Surrogate-model predictions

compound & theory & remark & work of separation [J/m²] \\
\hline
CaCu5-type ThIr$_{5}$ (0001) with a hexagonal Ti (0001) overlayer & estimated r2SCAN+rVV10 & - & 6.8 \\
C2/m NbTe2(20-1) on Pm-3m NiAl(110) & estimated r2SCAN+rVV10 & - & 0.94 \\
orthorhombic CuSbS$_{2}$ (001) with a fcc Pt (100) overlayer & estimated r2SCAN+rVV10 & this method failed a lab check: work of separation & 2.31 \\
monoclinic Al$_{2}$O$_{3}$ (100) with a cubic MgAl$_{2}$O$_{4}$ (100) overlayer & estimated r2SCAN+rVV10 & - & 1.35 \\
tetragonal NbP (001) with a fcc Pt (110) overlayer & estimated r2SCAN+rVV10 & - & 5.05 \\
orthorhombic LaRh (010) with an orthorhombic Y$_{3}$Ge$_{5}$ (011) overlayer & estimated r2SCAN+rVV10 & - & 2.19 \\
Pm-3m HoRh(111) on Pm-3m BaSnO3(110) & estimated r2SCAN+rVV10 & this method failed a lab check: work of separation & 2.67 \\
cubic Li$_{2}$S (111) with a fcc Cu (111) overlayer & estimated r2SCAN+rVV10 & this method failed a lab check: work of separation & 0.75 \\
trirutile ZnSb$_{2}$O$_{6}$ (100) with a cubic RuAl (110) overlayer & estimated r2SCAN+rVV10 & this method failed a lab check: work of separation & 2.72 \\
tetragonal Si$_{3}$Ge (110) [diamond structure (100)] with a body-centered tetragonal In (101) overlayer & estimated r2SCAN+rVV10 & this method failed a lab check: work of separation & 1.66 \\
trigonal GeO$_{2}$ (10$\bar{1}$0) with an orthorhombic PtGe (001) overlayer & estimated r2SCAN+rVV10 & this method failed a lab check: work of separation & 2.07 \\
I4/mcm Hf2Ge(211) on I4/mmm NbPd3(101) & estimated r2SCAN+rVV10 & - & 4.08 \\
β-Mg$_{2}$V$_{2}$O$_{7}$ (001) with a CrB-type NiB (110) overlayer & estimated r2SCAN+rVV10 & this method failed a lab check: work of separation & 1.21 \\
P-31c Ti3O(10-11) on Pm-3m HoTl(100) & estimated r2SCAN+rVV10 & - & 3.28 \\
orthorhombic YCuS$_{2}$ (001) with a hexagonal AuSn (0001) overlayer & estimated r2SCAN+rVV10 & this method failed a lab check: work of separation & 0.58 \\
orthorhombic ScGe$_{2}$ (010) with an orthorhombic HfTe$_{5}$ (010) overlayer & estimated r2SCAN+rVV10 & - & 1.14 \\
Rh(001) on YB2(10−11) (aluminium diboride structure) & estimated r2SCAN+rVV10 & this method has passed no lab check, and failed one on pairs that react & 4.44 \\
P63/mmc Mg(10-10) on R-3c NdAlO3(0001) & estimated r2SCAN+rVV10 & this method failed a lab check: work of separation & 1.22 \\
hexagonal Re (10$\bar{1}$1) with a tetragonal Pd$_{4}$Se (001) overlayer & estimated r2SCAN+rVV10 & - & 5.11 \\
Sr (001)/B-terminated MoB$_{2}$ (0001) & estimated r2SCAN+rVV10 & this method has passed no lab check, and failed one on pairs that react & 2.63 \\
R-3m RbNdS2(0001) on P21/m V2O5(001) & estimated r2SCAN+rVV10 & - & 0.61 \\
bcc W (110) with a C15 NdPt$_{2}$ (110) overlayer & estimated r2SCAN+rVV10 & - & 4.15 \\
cubic Cs$_{2}$TeBr$_{6}$ (100) with a hexagonal Ti$_{2}$GaC (0001) overlayer & estimated r2SCAN+rVV10 & this method failed a lab check: work of separation & 0.71 \\
monoclinic In$_{6}$S$_{7}$ (001) with a hcp Os (10$\bar{1}$0) overlayer & estimated r2SCAN+rVV10 & this method failed a lab check: work of separation & 2.11 \\
Pm-3m ZrRh3(110) on Fm-3m BaF2(111) & estimated r2SCAN+rVV10 & this method failed a lab check: work of separation & 1.06 \\
tetragonal Nb$_{5}$Si$_{3}$ (100) with a hexagonal Zr (10$\bar{1}$0) overlayer & estimated r2SCAN+rVV10 & - & 3.96 \\
hexagonal AlN (0001)A with a D03 LaMg$_{3}$ (111) overlayer & estimated r2SCAN+rVV10 & this method failed a lab check: work of separation & 3.34 \\
AgMg (110)/CeO$_{2}$ (111) & estimated r2SCAN+rVV10 & this method failed a lab check: a work of adhesion's change between two substrates & 1.54 \\
tetragonal PbClF (001) with a cubic AcH$_{2}$ (110) overlayer & estimated r2SCAN+rVV10 & this method failed a lab check: work of separation & 0.69 \\
Fd-3m Bi2Ir2O7(110) on Fm-3m Rb2PbCl6(110) & estimated r2SCAN+rVV10 & this method failed a lab check: work of separation & 1.08 \\
orthorhombic IrGe (001) with a hexagonal NbSe$_{2}$ (0001) overlayer & estimated r2SCAN+rVV10 & - & 1.06 \\
orthorhombic HfSi (210) with a C15 HfMo$_{2}$ (100) overlayer & estimated r2SCAN+rVV10 & - & 4.54 \\